Estimates, from a fitted model

# ML-estimated fundamental gap [eV]; ML-estimated thermal conductivity κ [W/(m K)]; ML-estimated Debye θ [K]; ML-estimated atomic volume Ω [Å³]
Rb4CuBi2Br12: 1.69 0.350 127 35
TiV0.05O1.95: 2.56 5.1 700 10.7
Sr0.5Ba0.5GeO3: 4.60 1.96 376 15.4
Eu3K2Si2O8: 2.59 2.60 364 15.3
GaP5O14 (I-4): 7.15 2.68 438 13.1
BaZrSe2.33S0.67: 1.38 0.94 232 27
CsAgTeS3 (Cmcm): 2.04 0.53 148 29
CsPBaO4: 6.89 1.35 266 17.7
K4Hf3S14: 2.61 1.78 234 24
Na1.16In1.18Sb0.66S0.12O3.88: 3.72 1.99 349 13.4
Li0.9Se0.1GeB6: 2.32 16.3 877 9.5
Li2Cd3S4O12: 4.97 1.53 299 13.9
Cu2SnHgO4: 1.34 3.28 270 14.0
NiNa2SnS4: 1.41 1.56 259 21
Gd(InTe2)3: 0.70 0.64 161 33
Cs2SiFeO4: 2.95 1.49 270 18.6
Na0.48K0.52ZnSb: 0.64 1.33 195 28
Hg4Se3: 0.80 0.470 126 27
Sr0.2Ni0.8CN2: 2.24 4.85 443 11.4
CeZnSeO: 1.95 2.13 272 19.4
PrK0.94H0.06SeO: 3.21 2.12 245 24
indium antimonate (No. 12): 3.48 23.1 455 12.1
Al0.99Ga0.01As0.533Sb0.467 (No. 216): 1.67 18.6 336 25
Sr2Ni0.9Mg0.1WO6: 3.18 2.91 424 12.2
GaFeNi2O5: 2.27 8.1 534 10.1
Al2Cu0.04Pd0.96Cl8: 2.62 1.33 167 27
Ag2S4SnHg: 1.38 0.72 183 24
NbNiS3: 0.43 2.79 296 17.3
Cs9Cd3Sb4Br27: 2.51 0.286 136 37
Tl0.98K0.02Sn2I5: 2.16 0.372 112 38
Fe0.41Ge2.59O4: 2.58 3.46 387 13.8
In3LiS5: 2.36 2.05 265 21